Learned estimates of DFT results (not first-principles results):

an ML model of a learned potential predicts that amorphous Si16Ga16Sb8Se60 has a mass per unit volume of 4.09 g/cm^3.
ML-r²SCAN+rVV10 with HSE06 band edges predicts that rhombohedral As(0001) on top of cubic SrTiO3(110) (remark: this method failed a lab check) has an electron barrier height of 0.50 eV.
ML-DFT-r2SCAN gives the (101) As4 Bi2 Si5 surface (space group Ibam) a work function Φ of 4.58 eV.
ML-r²SCAN+rVV10 predicts that double-layer Nb2S (remark: this method failed a lab check) has a work of separation of 0.554 J/m2.
ML-r²SCAN+U predicts that As1 O32 Zr15 (space group P1) (remark: without LO-TO splitting) has a highest optical phonon frequency at Γ of 777 cm-1.
ML-r²SCAN with HSE06 band edges gives ScRh3 on 4H-SiC(0001) (remark: this method failed a lab check) an electron barrier height of 1.38 eV.
ML-DFT-HSE06 predicts that Ni3 Pt1 Se8 (space group R-3m) has an estimated bandgap energy of 0.00 eV.
ML-HSE06 with spin–orbit coupling predicts that the AlxGa1−xSb (x = 0.5)/In0.375Al0.625As0.5625Sb0.4375 heterojunction, (001) orientation, at the in-plane lattice constant of GaSb (remark: this method failed a lab check) has an electron barrier from Al0.5Ga0.5Sb into In0.375Al0.625As0.5625Sb0.4375 of -0.36 eV.